Calculated results with some random noise added

ordered zinc-blende Si0.5Ge0.5, migration of the Sn interstitial, charge state 0 by approximate r2SCAN => 3D migration barrier 1.25 eV
bixbyite In2O3, migration of the Cr interstitial, charge state +3, unpaired electrons: 3 by approximate r2SCAN (remark: r2SCAN's barrier changed by -0.30 eV from the smaller supercell to the larger, so it may not be converged in the cell's size) => 3D migration barrier 1.62 eV
fluorite-type CaF2, migration of the Ga interstitial, charge state +1 by approximate r2SCAN => 3D migration barrier 1.87 eV
zinc-blende BAs, migration of the Ta interstitial, charge state 0, unpaired electrons: 1 by approximate r2SCAN => 3D migration barrier 3.28 eV
GaP, migration of the Ta interstitial, charge state +2, unpaired electrons: 3 by approximate HSE06 (remark: If the spin changes on the way, to 1 unpaired electrons, the barrier in r2SCAN could be as low as 1.89 eV; If the spin changes on the way, to 1 unpaired electrons, the barrier in HSE06 could be as low as 2.06 eV) => 3D migration barrier 1.7 eV